# Output of a DFT surrogate for materials that may not exist (not simulated directly)

ML-r2SCAN on a learned potential's paths run on scandium(III) oxide (#114), scandium vacancy diffusion, ion charge: 3, path: the easiest finished: barrier height for migration = 1.78 eV
ML-r2SCAN on a learned potential's paths run on KTl(SH)2 (#87), sulfur vacancy diffusion, ion charge: -2, path: the easiest finished: barrier height for migration = 0.50 eV